A fitted model's guesses for real and hypothetical materials (not calculations):

Calculations on La6AuAg5 (Cmmm) with ML-DFT (r2SCAN) yield an A$_U$ of 0.21.

Calculations on TiTa$_3$(PO$_4$)$_6$ (R3) with ML-r2SCAN+U yield an A$_U$ of 1.5.

Calculations on CaMgAg$_2$ (P4/mmm) with ML-DFT (r2SCAN) yield an A$_U$ of 1.0.

With ML-DFT (r2SCAN), we obtain for MgTi$_2$Rh$_3$ (P4/mmm) an A$_U$ of 0.3.

Calculations on BaHfPd$_2$Ga$_2$ (P$\bar{3}$m1) with ML-DFT (r2SCAN) yield an A$_U$ of 2.2.

Calculations on MnFe$_2$SnGe (C2/m) with ML-DFT (r2SCAN) yield an A$_U$ of 0.4.

Calculations on ZnUO$_4$ (P2$_1$/c) with ML-DFT (r2SCAN) yield an A$_U$ of 1.6.

With ML-r2SCAN+U, we obtain for Tl3CrF7 (R-3) an A$_U$ of 1.5.

With ML-DFT (r2SCAN), we obtain for CePt$_2$ (Fd$\bar{3}$m) an A$_U$ of 0.17.

With ML-DFT (r2SCAN), we obtain for La$_2$Rh$_2$Pd$_4$B (P4/mmm) an A$_U$ of 0.18.

With ML-r2SCAN+rVV10, we obtain for Ba$_4$TiAgZn$_2$ (P$\bar{6}$m2) an A$_U$ of 2.3.

Calculations on Sr$_2$YSbS$_6$ (P2$_1$/c) with ML-r2SCAN+U yield an A$_U$ of 0.22.

With ML-DFT (r2SCAN), we obtain for Ca$_2$Pd$_4$AlGe$_3$ (P$\bar{4}$m2) an A$_U$ of 0.8.

With ML-r2SCAN+U, we obtain for Zn$_3$Co$_3$Ni$_4$O$_{14}$ (I$\bar{4}$2m) an A$_U$ of 0.5.

Calculations on ZnN$_4$H$_8$Cl$_2$ (C2/m) with ML-r2SCAN+rVV10 yield an A$_U$ of 1.4.

Calculations on Sr10Ca5Ga3 (C2/m) with ML-DFT (r2SCAN) yield an A$_U$ of 1.1.